Machine-learning estimates, not calculations

[ML-r²SCAN+rVV10] P63/mmc MnAs(10-10) on Fm-3m NaCl(100) (remark: this method failed a lab check: work of separation): work of separation W_sep = 0.23 J/m2
[ML-r²SCAN+rVV10] hexagonal La(0001)/L12 Ni3Si(110) interface: work of separation W_sep = 3.69 J/m2